Estimates, from a fitted model

Likewise, the Ga-Co-Cu compound GaCo3Cu2 [P63/mmc] possesses an ML-estimated elastic constant c11 of 200 GPa.

At 300 K, Ir2HoB2C (I4/mmm) has an ML-estimated C11 of 314 GPa.

Quick answer: the Co-Cu compound Co3Cu has a room-temperature ML-estimated elastic constant C11 of 260 GPa.